Machine-learning estimates, not calculations

When Be on Hf's site next to F on O's site in monoclinic HfO2 (space group P21/c) is calculated with ML-estimated HSE06 (remark: shallow levels aren't counted), the (-/+) thermodynamic transition level above the valence band edge is 1.13 eV.
When an In substitutional neighboring interstitial N in silicon is calculated with surrogate HSE06 (remark: shallow levels aren't counted), the (-/0) thermodynamic transition level above the valence band edge is 1.12 eV.
We ran ML-HSE06 on C on Ga's site next to Hf on Ga's site in wurtzite GaN (space group P63mc) (remark: shallow levels aren't counted) and found that its (0/+) thermodynamic transition level above the valence band edge is 3.02 eV.
We ran surrogate HSE06 on Br on C's site next to N on C's site in 3C-SiC (space group F-43m) (remark: shallow levels aren't counted) and found that its (0/+) thermodynamic transition level above the valence band edge is 2.09 eV.
We ran ML-HSE06 on Sn on Si's site next to Sn on Si's site in α-quartz SiO2 (space group P3221) (remark: shallow levels aren't counted) and found that its (0/+) thermodynamic transition level above the valence band edge is 0.06 eV.
We ran ML-predicted HSE06 on a substitutional C impurity at the N site neighboring a substitutional P impurity at the N site in aluminum nitride (remark: shallow levels aren't counted) and found that its (3+/4+) thermodynamic transition level above the valence band edge is 0.13 eV.
We ran surrogate HSE06 on a substitutional Ca impurity at the Si site neighboring a substitutional S impurity at the N site in β-silicon nitride (remark: shallow levels aren't counted) and found that its (-/0) thermodynamic transition level above the valence band edge is 1.4 eV.
We ran ML-HSE06 on a substitutional B impurity at the Sc site neighboring a substitutional Ga impurity at the Sc site in cubic scandium oxide (remark: shallow levels aren't counted) and found that its (0/+) thermodynamic transition level above the valence band edge is 0.83 eV.
When a substitutional Re impurity at the Hf site neighboring interstitial H in HZO (space group Pc, No. 7) (compositionally ordered alloy) is calculated with ML-estimated HSE06 (remark: shallow levels aren't counted), the (+/2+) thermodynamic transition level above the valence band edge is 3.61 eV.
We ran ML-predicted HSE06 on a substitutional C impurity at the Al site neighboring a substitutional P impurity at the Al site in alpha-alumina (space group R3̄c, No. 167) (remark: shallow levels aren't counted) and found that its (-/0) thermodynamic transition level above the valence band edge is 4.97 eV.
When Be on Zn's site next to Ge on Zn's site in wurtzite ZnO (space group P63mc) is calculated with ML-predicted HSE06 (remark: shallow levels aren't counted), the (+/2+) thermodynamic transition level above the valence band edge is 2.3 eV.
When a vacancy of C next to interstitial Cl in C (space group Fd-3m) is calculated with surrogate HSE06 (remark: shallow levels aren't counted), the (0/+) thermodynamic transition level above the valence band edge is 0.92 eV.
When a substitutional Si impurity at the Zr site neighboring a substitutional Sn impurity at the Zr site in monoclinic zirconia (space group P2₁/c, No. 14) is calculated with ML-HSE06 (remark: shallow levels aren't counted), the (0/+) thermodynamic transition level above the valence band edge is 0.76 eV.